# Learned estimates of DFT results for known or invented materials

When the (001) face of Mg$_{2}$SnSb$_{2}$O$_{9}$ [C2/c] is calculated with ML-r2SCAN meta-GGA, the specific surface energy is 1.4 J m-2.